Crystal; Functional; Dens. [g cm⁻³]
non-crystalline Ge23As42Te29Se6; an ML model of a learned potential; 4.97
non-crystalline 90.1SiO2·9.9Ta2O5; an ML model of a learned potential; 3.07
non-crystalline 57.1SiO2·37MgO·5.8Y2O3; an ML model of a learned potential; 2.87
amorphous Mg42Si39Y19 oxynitride with 7% N; an ML model of a learned potential; 3.32
amorphous Sb19Ge31Se50; an ML model of a learned potential; 4.90
non-crystalline As49Te26Se25; an ML model of a learned potential; 4.80
amorphous Pd68Ti32 oxynitride with 26% N; an ML model of a learned potential; 4.63
non-crystalline 73.4SiO2·15.2Ta2O5·11.4Y2O3; an ML model of a learned potential; 4.01
non-crystalline Si0.72Sc0.2Y0.08O0.949N0.607; an ML model of a learned potential; 3.10
amorphous Si90Y10 oxynitride with 26% N; an ML model of a learned potential; 2.77
amorphous Si36Ta32Al32 oxynitride with 17% N; an ML model of a learned potential; 4.41
non-crystalline Ga0.9Sr0.1O0.883N0.378; an ML model of a learned potential; 4.38
non-crystalline 66.1Ga2O3·12.5Y2O3·21.4ZrO2; an ML model of a learned potential; 4.54
amorphous Si42Al40Y18 oxide; an ML model of a learned potential; 3.02
non-crystalline 60.3Al2O3·27.6SiO2·12.1La2O3; an ML model of a learned potential; 3.42
non-crystalline 68.4SiO2·26.6Ta2O5·5.1SrO; an ML model of a learned potential; 4.35